Machine-learning estimates for possibly hypothetical materials (not calculations):

According to ML-r²SCAN+rVV10, the Hf-terminated SrHfO3(010)/Pb(001) interface (remark: this method failed a lab check) has an interfacial cleavage energy of 0.55 J m-2.

According to ML-r2SCAN, orthorhombic intermetallic ScSn3Zn4 (No. 51) has a predicted E_gap of 0.00 eV.